Estimated by a model fitted to DFT

* Fm-3m LaH2(111) on P-3m1 MgBr2(0001): ML-predicted r2SCAN+rVV10 (remark: this method failed a lab check: work of separation) W_sep 0.39 J/m^2
* I4/mcm Zr2Ni(110) on P42/mnm Ti2N(210): ML-predicted r2SCAN+rVV10 W_sep 3.61 J/m^2
* P-4m2 CdZnTe2 (112) [zincblende (110)] with a F-43m GaSb (100) overlayer: ML-predicted r2SCAN+rVV10 W_sep 0.51 J/m^2
* P63/mmc Li3As(0001) on I4/mmm Bi2O2Se(101): ML-predicted r2SCAN+rVV10 W_sep 1.15 J/m^2
* I41/amd Sn (101) with a C2/m TaAs2 (10-1) overlayer: ML-predicted r2SCAN+rVV10 W_sep 1.13 J/m^2
* Cmcm LaRh (111) with a Pm-3m ThRh3 (110) overlayer: ML-predicted r2SCAN+rVV10 W_sep 3.24 J/m^2
* Pm-3m SrMg (111) with a P-31m Ta2N (0001) overlayer: ML-predicted r2SCAN+rVV10 W_sep 2.7 J/m^2
* Fm-3m Pb (111) with a P63/mmc Ti2GaC (0001) overlayer: ML-predicted r2SCAN+rVV10 W_sep 2.68 J/m^2
* Fm-3m TiC(100) on Fm-3m VN(100): ML-predicted r2SCAN+rVV10 W_sep 1.51 J/m^2
* R-3m LiPb (10-11) with a Pnma Co2Si (100) overlayer: ML-predicted r2SCAN+rVV10 W_sep 2.53 J/m^2
* Pnnm Zr2Se(010) on P4/nmm BaHI(001): ML-predicted r2SCAN+rVV10 (remark: this method failed a lab check: work of separation) W_sep 0.51 J/m^2
* I-42d SiO2 (110) with a Pm-3m TmAu (110) overlayer: ML-predicted r2SCAN+rVV10 (remark: this method failed a lab check: work of separation) W_sep 2.43 J/m^2
* Pm-3m NdZn (110) with a Fd-3m YPt2 (110) overlayer: ML-predicted r2SCAN+rVV10 W_sep 3.06 J/m^2
* Fm-3m CaSe (100) with a P42/mnm MgF2 (100) overlayer: ML-predicted r2SCAN+rVV10 W_sep 0.41 J/m^2
* Cmce CoGe2 (110) with a P-6m2 MoC (10-10) overlayer: ML-predicted r2SCAN+rVV10 W_sep 3.71 J/m^2
* Pbcm TlF (100) with a C2/m TaSb2 (20-1) overlayer: ML-predicted r2SCAN+rVV10 (remark: this method failed a lab check: work of separation) W_sep 0.39 J/m^2
* Fm-3m Ag(110) on P63/mmc MoTe2(0001): ML-predicted r2SCAN+rVV10 (remark: this method failed a lab check: work of separation) W_sep 0.85 J/m^2
* Fm-3m Cu (110) with an I4/mmm Gd2BiO2 (101) overlayer: ML-predicted r2SCAN+rVV10 W_sep 1.53 J/m^2
* F-43m ZnS (110) with a P-3m1 Nd2O2S (0001) overlayer: ML-predicted r2SCAN+rVV10 W_sep 0.65 J/m^2
* P63/m Nb3Se4(10-10) on P41212 SiO2(100): ML-predicted r2SCAN+rVV10 (remark: this method failed a lab check: work of separation) W_sep 1.8 J/m^2
* P63/mmc Tl(10-11) on P-6m2 MoP(10-11): ML-predicted r2SCAN+rVV10 W_sep 1.81 J/m^2
* I4/mcm CuAl2(101) on P63/mmc PtSn(10-10): ML-predicted r2SCAN+rVV10 W_sep 1.99 J/m^2
* Pm-3m HoRh (111) with a P6/mmm HfB2 (10-11) overlayer: ML-predicted r2SCAN+rVV10 W_sep 3.55 J/m^2
* P4/mbm Ta3B2(100) on I41/amd YSi2(101): ML-predicted r2SCAN+rVV10 W_sep 4.01 J/m^2